Rough figures, taken from calculations and perturbed at random.

Density functional theory with approximate r2SCAN meta-GGA puts the maximum saddle-point energy of jumps in which the solute moves for diffusion of gallium-site beryllium via gallium vacancies in gallium nitride (GaN) (net charge -4) (remark: The guest and the vacancy have formal charges of one sign, so they may repel, and be kept together only by the definition) at about 2.1 eV.
Approximate r²SCAN (Ansatz, on a learned potential's structure, mesh ang: 32) | Mo Σ3(111) GB + V_Mo (loose site, 2× cell) | ΔE_seg per defect | -2.1 eV
Entry for O as an interstitial at the interface of Si0.75Ge0.25 on Si(001) (1.69×10¹⁴ per cm²) (remark: the alloy is an ordered stand-in; a nearly equal site gives another shift): approximate r2SCAN meta-GGA energy of an interstitial in bulk Si₀.₇₅Ge₀.₂₅ relative to the main interface site = 0.00 eV.
If you need the energy barrier for migration within the (0 0 1) plane for Pt migration by the vacancy mechanism in Ti (P63/mmc, hcp, on Ti's site, paired with a vacancy of Ti), approximate r2SCAN meta-GGA gives 1.19 eV.
Property: most negative segregation energy; system: Au with Cr in solid solution (800 K); approximate r2SCAN meta-GGA value: about 0.03 eV.
What does approximate HSE06 hybrid DFT give for the binding energy of the complex (isolated defects minus complex) for neutral defects of C on N's site next to Mg on B's site in h-BN (P63/mmc)? about 1.1 eV.
For the binding energy of the complex (isolated defects minus complex) for neutral defects for a pair made of calcium incorporated on the lanthanum sublattice and a vacant oxygen site (Ca_La–Va_O) in rhombohedral lanthanum aluminate, the approximate HSE06 hybrid DFT value is 3.64 eV.
System: Be replacing Al or Ga at the interface of AlAs grown on GaAs(001) (1.56×10¹⁴ per cm²); functional: approximate r2SCAN meta-GGA; energy of segregation to the interface from within GaAs: 0.0 eV.
Approximate HSE06 hybrid DFT predicts the (6-/7-) charge transition level above the VBM for a pair made of magnesium incorporated on the hafnium sublattice and tantalum incorporated on the hafnium sublattice (Mg_Hf–Ta_Hf) in polar orthorhombic hafnium oxide (Pca2₁, #29) (remark: some electrons of Mg_Hf–Ta_Hf(-6) may be the host's own; Mg_Hf–Ta_Hf(-6) may not be converged; some electrons of Mg_Hf–Ta_Hf(-7) may be the host's own; Mg_Hf–Ta_Hf(-7) may not be converged) to be about 5.57 eV.
Using approximate HSE06 hybrid DFT, we find that the energy of segregation to the interface from within Si₀.₅Ge₀.₅ for Bi_Ge or Bi_Si at the Si₀.₅Ge₀.₅/Si(110) interface (1.19×10¹⁴ per cm²) (remark: the alloy is an ordered stand-in) is -0.1 eV.
As for Ge (110) (Fd3̄m) covered by PbZrO₃ (001) (Pbam), the conduction band lineup (film measured from the substrate) with approximate r²SCAN+rVV10 with HSE06 band edges comes out at about 0.39 eV.
The approximate dielectric-dependent hybrid with spin–orbit coupling valence band lineup (first layer measured from the second layer) for the interface of BaTiO₃ with SrSn₀.₅Ti₀.₅O₃ (substrate: SrSn₀.₅Ti₀.₅O₃(001)) is 0.5 eV.
Entry for a pair made of carbon incorporated on the oxygen sublattice and yttrium incorporated on the hafnium sublattice (C_O–Y_Hf) in monoclinic hafnium oxide (P2₁/c, #14): approximate HSE06 hybrid DFT metastable (1+/0) charge transition level below the CBM = 3.28 eV.
Evaluating the interface segregation energy E_seg with respect to bulk Si for Mg_Ge or Mg_Si at the Si₀.₅Ge₀.₅/Si(111) interface (1.95×10¹⁴ per cm²) (remark: the alloy is an ordered stand-in) with approximate HSE06 hybrid DFT gives about -0.5 eV.
Applied to the Ru (101̄2) grain boundary with C at interstitial site 3, approximate r²SCAN (Ansatz, on a learned potential's structure, mesh ang: 32) gives the ΔE_seg per defect as -0.1 eV.
This section concerns BN (0001) (P6₃/mmc) covered by CdTe (110) (F4̄3m), whose conduction band lineup (film measured from the substrate) in approximate r²SCAN+rVV10 with HSE06 band edges is about -3.0 eV.
For S in place of As at the interface of In0.5Al0.5As on In0.5Ga0.5As(001) (1.44×10¹⁴ per cm²), the approximate HSE06 hybrid DFT energy of segregation to the interface from within In₀.₅Al₀.₅As is -0.01 eV.
At the approximate r²SCAN+rVV10 with HSE06 band edges level, the valence band lineup (film measured from the substrate) for Ag₂O (100) (Pn3̄m) covered by Y₂Ge₂O₇ (001) (P4₃2₁2) is about -2.16 eV.
